Within ML-r²SCAN+rVV10, Ag3 Ba1 Ga3 Ra2 Te9 in P-1 is found to have an effective mass of holes of 0.6 m_0.
As1 Bi2 K3 Rb6 in P-31m was studied in ML-r²SCAN+rVV10, where its effective mass of holes equals 3.2 m_0.